Crystal; Space group; Functional; Unscreened plasma energy of free electrons [eV]
Ca3 Cu1 Pd1; Pmmn; ML-DFT-r2SCAN; 3.89
BaCaAu4; P6/mmm; ML-DFT-r2SCAN; 4.64